Output of a DFT surrogate for real and hypothetical materials (not first-principles results)

With ML-r²SCAN, we obtain for amorphous Al38Nb35B27 oxynitride with 11% N (remark: a learned potential made the glass) a static dielectric constant of 11.7.
With ML-r²SCAN, we obtain for amorphous 64GeO2–36SnO2 (mol%) (remark: a learned potential made the glass) a static dielectric constant of 9.2.
With ML-r²SCAN, we obtain for amorphous Ga20Te26S54 (remark: a learned potential made the glass) a static dielectric constant of 17.1.
With ML-r²SCAN, we obtain for a-Sc0.46Hf0.38Al0.16O0.676N0.676 (remark: a learned potential made the glass) a static dielectric constant of 22.0.
With ML-r²SCAN, we obtain for amorphous 62.3ZnO–15In2O3–18SnO2–4.8Ga2O3 (mol%) (remark: a learned potential made the glass) a static dielectric constant of 14.4.
Calculations on a-Sb20Si17Se34Te29 with ML-r²SCAN (remark: a learned potential made the glass) yield a static dielectric constant of 16.1.
Calculations on a-In62S27Se11 with ML-r²SCAN (remark: a learned potential made the glass) yield a static dielectric constant of 27.1.
With ML-r²SCAN, we obtain for amorphous Y16Se64S20 (remark: a learned potential made the glass) a static dielectric constant of 11.5.
With ML-r²SCAN, we obtain for amorphous Se85Ni15 oxynitride with 50% N (remark: a learned potential made the glass) a static dielectric constant of 9.4.
Calculations on a-Si0.75Zr0.2La0.05O1.202N0.515 with ML-r²SCAN (remark: a learned potential made the glass) yield a static dielectric constant of 9.1.
Calculations on a-Si45N38Ni17 (density 2.972 g/cm³) with ML-r²SCAN (remark: a learned potential made the glass) yield a static dielectric constant of 12.4.
With ML-r²SCAN, we obtain for amorphous Si59Fe29Mg12 oxide (remark: a learned potential made the glass) a static dielectric constant of 6.33.
With ML-r²SCAN, we obtain for amorphous 73ZnO–15WO3–12SiO2 (mol%) (remark: a learned potential made the glass) a static dielectric constant of 12.0.
Calculations on amorphous Sr56Hf44 oxynitride with 48% N with ML-r²SCAN (remark: a learned potential made the glass) yield a static dielectric constant of 15.9.
Calculations on amorphous 46Y2O3–54CaO (mol%) with ML-r²SCAN (remark: a learned potential made the glass) yield a static dielectric constant of 16.3.
With ML-r²SCAN, we obtain for amorphous La37Zr33Sr30 oxynitride with 43% N (remark: a learned potential made the glass) a static dielectric constant of 22.2.
With ML-r²SCAN, we obtain for amorphous 36.1B2O3–63.9HfO2 (mol%) (remark: a learned potential made the glass) a static dielectric constant of 10.3.
Calculations on amorphous Se35Al27La21Zn17 oxide with ML-r²SCAN (remark: a learned potential made the glass) yield a static dielectric constant of 12.2.
Calculations on amorphous Si65Al13P11Mg11 oxide with ML-r²SCAN (remark: a learned potential made the glass) yield a static dielectric constant of 4.63.
Calculations on amorphous Ge51Ti29Nb15Al5 oxide with ML-r²SCAN (remark: a learned potential made the glass) yield a static dielectric constant of 11.1.
Calculations on amorphous 40ZnO–32WO3–28SnO2 (mol%) with ML-r²SCAN (remark: a learned potential made the glass) yield a static dielectric constant of 13.3.
With ML-r²SCAN, we obtain for a-La0.51Si0.44B0.05O0.951N0.512 (remark: a learned potential made the glass) a static dielectric constant of 17.6.
With ML-r²SCAN, we obtain for amorphous Si78Al22 oxynitride with 65% N (remark: a learned potential made the glass) a static dielectric constant of 7.8.
Calculations on amorphous 25.6B2O3–23.3Al2O3–45SiO2–6.2Y2O3 (mol%) with ML-r²SCAN (remark: a learned potential made the glass) yield a static dielectric constant of 5.73.